Estimates for ideal, clean interfaces

CdSiAs2(110) on a ZnGeAs2(110) substrate was studied in surrogate r2SCAN+rVV10, where its separation work equals 1.5 J/m². TlBiS2(0001) on a HgF2(111) substrate was studied in surrogate r2SCAN+rVV10, where its separation work equals 0.59 J/m². Within surrogate r2SCAN+rVV10, CoSi(100) on a Ba5Sb4(100) substrate (remark: this method failed a lab check: work of separation) is found to have a separation work of 1.69 J/m². Within surrogate r2SCAN+rVV10, Fm-3m CaSe(100) on P4/nmm SnO(001) is found to have a separation work of 0.29 J/m². ZrNi3(10-10) on a TiNb3O6(10-11) substrate was studied in surrogate r2SCAN+rVV10 (remark: this method failed a lab check: work of separation), where its separation work equals 1.67 J/m². Within surrogate r2SCAN+rVV10, P-62m TaN(11-20) on P42/nmc ZrO2(001) (remark: this method failed a lab check: work of separation) is found to have a separation work of 0.64 J/m². Pm-3m RbGeI3(100) on F-43m NbFeSb(100) was studied in surrogate r2SCAN+rVV10, where its separation work equals 1.25 J/m². TiB2(10-11) on a Sn(110) substrate was studied in surrogate r2SCAN+rVV10, where its separation work equals 1.99 J/m².